Estimates, from a fitted model

Columns: ML-estimated band gap [eV]; ML-estimated formation enthalpy [eV/atom]; ML-estimated coefficient of linear thermal expansion [ppm/K]; ML-estimated shear modulus [GPa]; ML-estimated bulk modulus B [GPa]
Pr2Ge2O7 4.73, -2.89, 8.5, 53, 126
S8.1In8Te6.9 1.33, -0.49, 14.0, 15.9, 33.9
NaH4SNO4 (Pna2_1) 6.58, -1.15, 28.5, 11.8, 23.8
Ge0.7Ti0.3O2 3.46, -2.33, 6.4, 103, 177
RbZnH2Se1.4Te0.6ClS6 2.45, -0.49, 24.6, 9.3, 18.6
Li0.4Na0.6AsSe2 1.63, -0.61, 26.5, 12.1, 22.8
NdCdSeO 2.24, -2.20, 12.9, 33.2, 72
AgAlGeTe4 0.95, -0.29, 10.1, 17.0, 30.2
Ba1.724H2.447Cl0.92O0.08 3.21, -1.33, 19.6, 18.5, 30.2
K2Sr(TeO4)2 3.33, -1.88, 15.3, 39.8, 74
TlAl3Se5 2.71, -0.96, 12.4, 14.4, 25.8
OsTeAs (P2_1/c) 0.68, -0.26, 7.9, 98, 136
Er4Ru2O9 0.85, -2.97, 7.6, 69, 167
K2Pd3S4 1.61, -0.78, 27.3, 10.2, 25.8
Ga6GeIn4S12Te7 2.05, -0.65, 9.8, 16.9, 31.1
LaBi3SO9 3.23, -1.90, 13.1, 33.1, 77
Dy6OsO11 1.52, -3.41, 7.5, 74, 162
Cu1.001Ga4.386Se8.4407Mo0.1723 1.64, -0.68, 9.8, 22.1, 43.7
HoKO2 (R-3m) 5.97, -3.10, 13.2, 56, 87
AlTe 2.08, -0.52, 16.2, 15.0, 27.9
Al0.68Ga0.32As 2.18, -0.54, 5.1, 43.6, 74
Cs2K2WO5 4.13, -2.16, 25.7, 13.7, 35.4
Sr2BaCrO6 1.76, -2.74, 13.1, 25.6, 62
Tl0.2K0.8AsSe2 1.74, -0.58, 28.5, 9.4, 17.3
Co2.64Ni0.36O4 1.35, -1.32, 9.5, 70, 214
TaAgS0.03Se2.97 0.47, -0.63, 13.1, 32.1, 80
NdCdPO 2.00, -1.94, 10.7, 47.8, 96
CoCl1.99I0.01 (R-3m) 3.92, -1.08, 20.3, 11.9, 25.9
LaAl10Cu2Te19 1.42, -0.65, 10.0, 16.8, 31.4
AlFe2Se2BrCl4 (P-1) 2.12, -1.08, 19.1, 8.9, 17.2
Ca6FeC2N7 1.86, -0.92, 14.0, 34.9, 80
Nd3Te7CoCr 0.23, -1.12, 13.4, 26.9, 53